Properties predicted by machine learning (not simulated directly)

ML-r2SCAN with HSE06's shift run on a-Te0.49Se0.47Ge0.04 (remark: a learned potential made the glass; this method failed a lab check) finished: predicted Tauc gap = 0.73 eV